Machine-learning estimates, not calculations

estimated HSE06 run on fluorite CeO2, complex of a C atom occupying an O site and Ca substituting for Ce (remark: shallow levels aren't counted) finished: 0/-2 ionization level above the VBM = 2.81 eV
estimated HSE06 run on o-HfO2 (Pca21), Lu_Hf-Sr_Hf complex (remark: shallow levels aren't counted) finished: transition level for +1/0 relative to the VBM = 0.58 eV
estimated HSE06 run on wurtzite GaN (P63mc), Na_Ga-Mn_i complex finished: binding energy (positive if they attract) (Fermi level at the conduction band's bottom) = 0.93 eV
ML-estimated HSE06 run on zinc-blende ZnTe, interstitial Mg atoms with charge +2 finished: activation energy for migration = 0.77 eV
estimated HSE06 run on wurtzite ZnO, empty O lattice site as a nearest neighbour of an extra Fe atom between lattice sites (remark: shallow levels aren't counted) finished: (+4/+3) level measured from the valence band maximum = 0.28 eV
surrogate HSE06 run on 4H-SiC, Al on Si's site next to interstitial Cl finished: association energy for Al_Si(-1) + Cl_i(-1) → Al_Si–Cl_i(-2) = 0 eV
ML-estimated HSE06 run on θ-Al2O3, Zn occupying one Al site paired with an extra Cr atom between lattice sites at nearest-neighbour distance finished: binding energy when E_F lies at the conduction band's bottom = 0.22 eV
ML-predicted r2SCAN run on WSe2 (P63/mmc), interstitial Zr in charge state +1, bulk 2H finished: migration energy = 1.79 eV